Estimates, from a fitted model

# ML-estimated static dielectric constant; ML-estimated enthalpy of formation from the elements [eV/atom]
KTa0.42Nb0.58O3 (space group P4mm): 662 -2.9
AgP3H2O9: 6.1 -1.9
Ca3Cr6Cu3O18Te: 16.2 -2.2
O20P6Pr2Ru: 7.8 -2.7
Br9Cd3Sb: 13.7 -0.9
Nb3NdO12Sr3: 35.0 -3.3
Nb4S15Sr5: 38.3 -1.6
AgLiSiB3HO8: 6.8 -2.3